Learned estimates of DFT results for materials that may not exist (not first-principles results):

Formula	Method	Remark	CBM of the insulator relative to the semiconductor [eV]
amorphous Hf0.6Nb0.4O2.2 on Si	ML-r2SCAN with hybrid band edges	a learned potential made the glass; this method failed a lab check	0.6